The numbers that follow are not calculations or measurements: all are machine-learned estimates of what the specified method would give. Some random noise has been added.

Surrogate r2SCAN+rVV10 puts the relaxed work of adhesion for the interface between Ag(111) and SiO2(101) (α-cristobalite structure) containing a sheet density of 7.3e14 Cl atoms per cm² (remark: this method failed a lab check: a work of adhesion's change between two substrates) at about 0.3 J/m².
The short answer is that the surrogate r2SCAN+rVV10 relaxed adhesion energy (work per area to split the interface, minimized over which surface keeps the impurity) for a layer of Ag(001) on a substrate of B-type pentoxide-type Nb2O5(111) with 6.0 Zr atoms per square nanometre sandwiched between them (remark: this method failed a lab check: a work of adhesion's change between two substrates) is about 1.4 J/m2.
For the W(110)/ζ-Fe2N-type V2C(111) interface after the addition of an amount of B equivalent to 0.54 ML (remark: this method has passed no lab check, and failed one on pairs that react), surrogate r2SCAN+rVV10 gives the relaxed separation energy per unit area as 5.6 J/m2.
Using surrogate r2SCAN+rVV10, we find that the relaxed separation work for rock salt-type ZrN(110) covered first with 5.6 atoms of Mg per square nanometre and then with Ni(111) (remark: this method has passed no lab check, and failed one on pairs that react) is 3.2 J/m².
For a layer of Be(0001) on a substrate of rutile-type MgF2(101) with a sheet density of 1.2e15 C atoms per cm² sandwiched between them (remark: this method failed a lab check: a work of adhesion's change between two substrates), the relaxed interfacial work of separation expected from surrogate r2SCAN+rVV10 is about 1.23 J/m2.
Estimated impurity-modified work of separation for the Rh(001)/rutile-type TiO2(110) interface after the addition of F at an areal density of 2.6 nm^-2 (remark: this method failed a lab check: a work of adhesion's change between two substrates) (surrogate r2SCAN+rVV10): 1.6 J/m².
We report the surrogate r2SCAN+rVV10 work of separation for the Al(001)/VN(001) (rock salt structure) boundary decorated with 13.3 atoms of F per square nanometre (remark: this method has passed no lab check, and failed one on pairs that react) as about 0.6 J/m².
If you need the separation energy per unit area (after relaxation, impurity kept on the side that minimizes the energy) for a layer of RuAl(110) on a substrate of Y-ended YB2(11-21) (aluminium diboride structure) with 1.3e15 Si atoms per square centimetre sandwiched between them (remark: this method has passed no lab check, and failed one on pairs that react), surrogate r2SCAN+rVV10 gives 3.37 J/m².
Our surrogate r2SCAN estimate of the work of separation after relaxation for the Na(110)/B-ended rhombohedral MoB2-type MoB2(0001) boundary decorated with an amount of Zr equivalent to 1/3 ML (remark: not checked against measurements) is about 1.5 J/m².
